Estimates for ideal, clean interfaces

[ML-r²SCAN+rVV10] Pm3̄m ScPd₃(110)/Pmn2₁ WTe₂(001): work per unit area to separate the interface into two free surfaces = 1.5 J m⁻²
[ML-r²SCAN+rVV10] Mo(110) on ZnTiO3(0001) (ilmenite structure) (remark: this method failed a lab check: a work of adhesion's change between two substrates): reversible work per unit area to separate the interface into two free surfaces = 1.6 J m⁻²
[ML-r²SCAN+rVV10] I4/mcm W₂B(101)/P3̄m1 Sc₂C(0001): work per unit area to separate the interface into two free surfaces = 3.7 J m⁻²
[ML-r²SCAN+rVV10] R3̄m PtCoO₂(0001)/I4̄2d CdSnP₂(110) (remark: this method failed a lab check: work of separation): work per unit area to separate the interface into two free surfaces = 3.7 J m⁻²
[ML-r²SCAN+rVV10] I4/mmm Pt2Si(101) on P2/c ScTaO4(010) (remark: this method failed a lab check: work of separation): work per unit area to separate the interface into two free surfaces = 0.7 J m⁻²
[ML-r²SCAN+rVV10] P2₁/m HfSe₃(001)/P4/nmm BiOF(001): work per unit area to separate the interface into two free surfaces = 0.3 J m⁻²
[ML-r²SCAN+rVV10] P6₃/mmc Hf(0001)/P6₃mc CdS(0001)B (remark: this method failed a lab check: work of separation): work per unit area to separate the interface into two free surfaces = 3.2 J m⁻²
[ML-r²SCAN+rVV10] Fm-3m ThN(100) on Fm-3m KH(110) (remark: this method failed a lab check: work of separation): work per unit area to separate the interface into two free surfaces = 0.6 J m⁻²
[ML-r²SCAN+rVV10] Fd3̄m LaMg₂(100)/Pm3̄m NdZn(111): work per unit area to separate the interface into two free surfaces = 2.1 J m⁻²
[ML-r²SCAN+rVV10] Im3̄m Fe(110)/P6₃/mmc Ti₃AlC₂(0001): work per unit area to separate the interface into two free surfaces = 4.7 J m⁻²
[ML-r²SCAN+rVV10] Pm3̄m ScAl₃(110)/Pm3̄m CoGa(110): work per unit area to separate the interface into two free surfaces = 3.3 J m⁻²
[ML-r²SCAN+rVV10] P6322 Ni3N(10-11) on P-6m2 LiPd(0001): work per unit area to separate the interface into two free surfaces = 3 J m⁻²